However they are worded, all statements below give machine-learned estimates of the named method's results, not calculations or measurements. Some random noise has been added.

Density functional theory with ML-r2SCAN puts the interfacial segregation energy (energy at the preferred interface site, taking the semiconductor interior as zero) for an interface between WNi4 (relaxed from COD 1523560) and Si(111) containing P occupying one Si site (remark: an idealized interface) at -1.1 eV.
Result for HfO2(110) (polar orthorhombic hafnia structure) covered first with F at an areal density of 8.2 nm^-2 and then with Cu(001) (remark: this method failed a lab check: a work of adhesion's change between two substrates), ML-r2SCAN+rVV10 level, relaxed interfacial work of separation: 1.4 J/m2.
For the cluster binding energy (isolated neutral vacancy and dopants minus the neutral cluster) of the SeZn2V complex in Ge (Fd-3m), ML-HSE06 yields about 4.3 eV.
For As substituting for O next to one Ag atom in place of a host Al atom in LaAlO3 (R-3c), the neutral complex binding energy expected from ML-HSE06 is 1.19 eV.
We consider the S-on-Si substitution at an interface site in the Er/Si(001) stack (remark: an idealized interface), for which the ML-r2SCAN best-site segregation energy is -3.7 eV.
The predicted neutral binding energy (referenced to the two isolated neutral defects, positive if pairing is favoured) for bulk 2H-MoS2 containing a vacancy left by a missing Mo atom and an interstitial Hf atom as nearest neighbours, using ML-HSE06, is 5.8 eV.
For substitutional Al on the Si site at the interface between Lu5Si3 and Si(001) (remark: an idealized interface), the bulk-to-interface segregation energy at the ML-r2SCAN level of theory is -0.85 eV.
